Surrogate-model predictions

formula & method & remark & work of separation W$_{sep}$ [J m⁻²] \\
\hline
Fd-3m HfW2(111) on Pm-3m VIr3(111) & estimated r2SCAN+rVV10 & - & 5.95 \\
Cu$_6$Sn$_5$ (001)/Ni (111) interface & estimated r2SCAN+rVV10 & - & 2.92 \\
SrPd$_2$ (100)/Si$_3$Ge (110) [diamond structure (100)] interface & estimated r2SCAN+rVV10 & this method failed a lab check: work of separation & 3.24 \\
I4/mmm ZrAl3(101) on P63mc PbI2(0001) [4H polytype] & estimated r2SCAN+rVV10 & this method failed a lab check: work of separation & 0.58 \\